Surrogate-model predictions

Formula; Space group; System; Theory; Remark; Result
4H-SiC; -; pair made of a substitutional indium impurity at the carbon site and a substitutional magnesium impurity at the carbon site (In_C–Mg_C); ML-predicted HSE06; shallow levels aren't counted; (0/−) level relative to the valence band maximum 1.79 eV
bixbyite In2O3; -; pair made of a substitutional antimony impurity at the indium site and an oxygen vacancy defect (Sb_In–Vac_O); surrogate HSE06; shallow levels aren't counted; (4+/3+) level relative to the valence band maximum 1.74 eV
monoclinic hafnium zirconium oxide (HfZrO4); Pc, monoclinic; pair made of a substitutional rhenium impurity at the hafnium site and a substitutional titanium impurity at the hafnium site (Re_Hf–Ti_Hf), an ordered alloy; estimated HSE06; -; Eb (EF = Ev + Eg/2, positive = bound) 0.11 eV
alpha-quartz SiO2; P3_221, trigonal; pair made of potassium in an interstitial position and potassium in an interstitial position (K_i–K_i); surrogate HSE06; -; Eb (K_i′ + K_i^{•} ⇌ (K_i-K_i)^{×}, positive = bound) 2.11 eV
hexagonal GaN; -; pair made of a substitutional manganese impurity at the gallium site and a substitutional phosphorus impurity at the nitrogen site (Mn_Ga–P_N); estimated HSE06; -; Eb (Mn_Ga′ + P_N^{×} ⇌ (Mn_Ga-P_N)′, positive = bound) 0.12 eV
monoclinic HfO2; P2_1/c, monoclinic; pair made of a substitutional lithium impurity at the hafnium site and lithium in an interstitial position (Li_Hf–Li_i); ML-predicted HSE06; shallow levels aren't counted; (2+/+) level relative to the valence band maximum 0.33 eV
zincblende BAs; F-43m, cubic; diffusion of the Be_B-Vac_B complex, +2 charge state; ML-estimated r2SCAN; -; migration barrier 3.07 eV
c-Si; -; pair made of bismuth on a lattice site and palladium on a lattice site (Bi_Si–Pd_Si); ML-HSE06; shallow levels aren't counted; (0/−) level relative to the valence band maximum 0.88 eV
beta-Si3N4; -; pair made of a substitutional beryllium impurity at the silicon site and oxygen in an interstitial position (Be_Si–O_i); estimated HSE06; shallow levels aren't counted; (+/0) level relative to the valence band maximum 0.21 eV
cubic C; Fd-3m, cubic; pair made of phosphorus on a lattice site and copper in an interstitial position (P_C–Cu_i); surrogate HSE06; shallow levels aren't counted; (2+/+) level relative to the valence band maximum 1.96 eV
α-Al2O3; -; pair made of a substitutional lutetium impurity at the aluminum site and iron in an interstitial position (Lu_Al–Fe_i); ML-HSE06; shallow levels aren't counted; (+/0) level relative to the valence band maximum 4.88 eV
monoclinic indium gallium zinc oxide (InGaZnO4); P2/m, monoclinic; pair made of a substitutional germanium impurity at the indium site and a substitutional tin impurity at the zinc site (Ge_In–Sn_Zn), an ordered alloy; ML-HSE06; -; Eb (Ge_In^{•} + Sn_Zn^{••} ⇌ (Ge_In-Sn_Zn)^{•••}, positive = bound) -0.53 eV